Properties predicted by machine learning for possibly hypothetical materials:

CaF2(110) contacted by Sc2C(0001) by ML-r2SCAN+rVV10 with HSE06 band edges (remark: this method failed a lab check) => electron barrier 1.34 eV
Cu2As on c-BN(001) by ML-r2SCAN meta-GGA => interface energy 4.49 J/m²
AgMnMo4S8 (F-43m) by ML-HSE06 hybrid DFT => predicted band gap 0.00 eV
tetragonal GaNi6Si (#123), (110) surface by ML-GGA-PBEsol => work function 4.55 eV
K4Rb2Cd2HgI12 (P2/c) by ML-HSE06 hybrid DFT => electronic permittivity 3.43
tetragonal Cs5IBr8 (#82) by ML-r2SCAN meta-GGA => electronic permittivity by r2SCAN 3.19
interface of K0.5Ag0.5Nb0.5Sb0.5O3 with NaSbO3, coherently strained to (001)-oriented Sr0.5Ca0.5Hf0.25Sn0.75O3 by an ML model of a dielectric-dependent hybrid+SOC (remark: this method failed a lab check) => electron barrier from the first layer into the second -1.76 eV
Sb2Te3(0001) contacted by Nb3Au(111) by ML-r2SCAN+rVV10 with HSE06 band edges (remark: this method failed a lab check) => electron barrier 0.01 eV